intermetallic Pt2ScGa (space group No. 123) was studied in ML-r2SCAN, where its plasma frequency equals 5.90 eV.
intermetallic SrAg2Mg3 (space group No. 63) was studied in ML-r2SCAN, where its plasma frequency equals 4.45 eV.
intermetallic HfNi4CuGa2 (space group No. 123) was studied in ML-r2SCAN, where its plasma frequency equals 4.53 eV.
Within ML-r2SCAN, LiCoPd2 (space group P-6m2) is found to have a plasma frequency of 5.66 eV.